Formula, Method, Remark, Work of separation W_sep [J/m²]
bilayer of Lu2CBr2, ML-r²SCAN+rVV10, this method failed a lab check, 0.240
bilayer of YGaCl, ML-r²SCAN+rVV10, this method failed a lab check, 0.262
bilayer of InSI, ML-r²SCAN+rVV10, this method failed a lab check, 0.208
bilayer of LiFeP2S6, ML-r²SCAN+rVV10, this method failed a lab check, 0.249
bilayer of TaMoSe4, ML-r²SCAN+rVV10, this method failed a lab check, 0.368
bilayer of CaSeO3(H2O), ML-r²SCAN+rVV10, this method failed a lab check, 0.302
bilayer VNi2Te3, ML-r²SCAN+rVV10, this method failed a lab check, 0.357
bilayer of SiTe, ML-r²SCAN+rVV10, this method failed a lab check, 0.300
bilayer of IrNiTe4, ML-r²SCAN+rVV10, this method failed a lab check, 0.747
bilayer of GaI, ML-r²SCAN+rVV10, this method failed a lab check, 0.218
bilayer of Cd(OH)2, ML-r²SCAN+rVV10, this method failed a lab check, 0.549
bilayer of CdTe, ML-r²SCAN+rVV10, this method failed a lab check, 0.273
bilayer of Cd2FeO3Br, ML-r²SCAN+rVV10, this method failed a lab check, 0.317
bilayer AgBr, ML-r²SCAN+rVV10, this method failed a lab check, 0.276
bilayer of Mn2Ga2S5, ML-r²SCAN+rVV10, this method failed a lab check, 0.273
bilayer of PbBi2Br2O2, ML-r²SCAN+rVV10, this method failed a lab check, 0.309
bilayer of AlGeTe, ML-r²SCAN+rVV10, this method failed a lab check, 0.241
bilayer CuTe2Cl, ML-r²SCAN+rVV10, this method failed a lab check, 0.329
bilayer of LuBiTe3, ML-r²SCAN+rVV10, this method failed a lab check, 0.283
bilayer Ta2Se6I, ML-r²SCAN+rVV10, this method failed a lab check, 0.303
bilayer Hf3Se2, ML-r²SCAN+rVV10, this method failed a lab check, 0.502
bilayer of SiGeSe3, ML-r²SCAN+rVV10, this method failed a lab check, 0.281
bilayer PbO, ML-r²SCAN+rVV10, this method failed a lab check, 0.352
bilayer of NbNi2Sn2, ML-r²SCAN+rVV10, this method failed a lab check, 0.404
bilayer of NbTe2I2, ML-r²SCAN+rVV10, this method failed a lab check, 0.238
bilayer of WNi2Se4, ML-r²SCAN+rVV10, this method failed a lab check, 0.343
bilayer of Li2Te(SH)6, ML-r²SCAN+rVV10, this method failed a lab check, 0.271
bilayer of AgZrP2Se6, ML-r²SCAN+rVV10, this method failed a lab check, 0.267
bilayer CoNiSe4, ML-r²SCAN+rVV10, this method failed a lab check, 0.686
bilayer of In2Si4O11, ML-r²SCAN+rVV10, this method failed a lab check, 0.312
bilayer CuFeAs2S6, ML-r²SCAN+rVV10, this method failed a lab check, 0.292
bilayer of TaPd2Te3, ML-r²SCAN+rVV10, this method failed a lab check, 0.367